Output of a DFT surrogate for known or invented materials (not calculations):

Calculations on Ba0.5Pb0.5ZrO3/BaSnO3 on K0.5Ag0.5Ta0.75Sb0.25O3(001) with an ML model of a dielectric-dependent hybrid + spin-orbit coupling (remark: this method failed a lab check) yield an electron barrier from the first layer into the second of -1.7 eV. With ML-r²SCAN, we obtain for Ru5Si3 [Pbam] a phonon-limited resistivity at 300 K of 80 μΩ cm. Calculations on C10H14N3NaO5S [P-1] with ML-r²SCAN yield an electronic permittivity of 2.8. Calculations on HfMnZn2 [P21/m] with ML-r²SCAN yield a bulk modulus of 105 GPa. With ML-r2SCAN+rVV10, we obtain for glassy Si0.54Al0.23Ca0.23OxNy (N/(N+O) = 0.34) (remark: a learned potential made the glass) a density of 2.9 g/cm³. Calculations on the (001) surface of CdTeO4 [P21/c] with ML-r²SCAN yield a surface energy of 1.0 J/m2. With ML-r2SCAN+D3, we obtain for amorphous As21Te79 (remark: a learned potential made the glass) a predicted gap without tail states of 0.9 eV. Calculations on VSi2/InAlP2(001) with ML-r²SCAN yield an interface energy of 1.5 J/m². With ML-r2SCAN+rVV10, we obtain for InIr3S6 [I41/amd] a hole mass of 1.5 m_e. With ML-r2SCAN+rVV10 with HSE06 band edges, we obtain for a lead dopant on a bismuth site in CaMg2Bi2 [P-3m1] (in the growth regime where the defect forms most readily) (remark: further charges may be stable) a formation energy with Fermi level in mid gap of 0.1 eV. With ML-r²SCAN, we obtain for GaNb3O9 [Pmma] a static permittivity of 48. Calculations on Re8Pt7C14N2Cl [C2/c] with ML-r²SCAN yield a shear modulus of 134 GPa. Calculations on monolayer GaTe on Mg(10-10) with ML-r2SCAN+rVV10 with HSE06 band edges (remark: this method failed a lab check) yield an electron barrier of 0.4 eV. With ML-r2SCAN+rVV10, we obtain for P4/mbm RbAlF4(100) on Fdd2 Au2O3(110), fit 2 (remark: this method failed a lab check) a work of separation of 0.9 J/m². With ML-r2SCAN+rVV10 with HSE06 band edges, we obtain for Cu(100) deposited on MoO3(100) (remark: this method failed a lab check) an electron barrier of 0.2 eV. Calculations on I4/mmm Sr4P2O(001) on C2/c SrSiO3(10-1) with ML-r2SCAN+rVV10 with HSE06 band edges yield a valence offset (film less substrate) of 4.3 eV.